A fitted model's guesses

At the ML-r2SCAN+rVV10 level, Ba3SrO4 (I4mm) shows a shear modulus of 38.5 GPa.
At the ML-r2SCAN+D3 level, amorphous As18Ge21Se61 (remark: a learned potential made the glass) shows a formation energy of -0.11 eV atom⁻¹.
According to ML-r2SCAN+U, LuNO4 (No. 2) has an electron effective mass m* of 4.1 mₑ.
According to ML-r2SCAN+rVV10, the (101) facet of Li4In2BiSb (No. 115) has a specific surface energy of 0.55 J/m2.
According to ML-r²SCAN, crystalline Pt3TaN4/amorphous ZrO2, interfacial oxygen 2 nm⁻² (remark: a learned potential made the glass) has an unrelaxed work of adhesion of 3.09 J/m2.
At the ML-HSE06 level, the (001) surface of ClI (P42/ncm) (from the bulk band edges) shows a valence band maximum below the vacuum level of 6.59 eV.
According to ML-r2SCAN+rVV10, amorphous Si57Sn43 oxynitride with 50% N (remark: a learned potential made the glass) has a Young's modulus of 117 GPa.
At the ML-r2SCAN+rVV10 level, monolayer Sb2Te3 on Ru(0001) shows a rigid work of separation of 1.99 J/m2.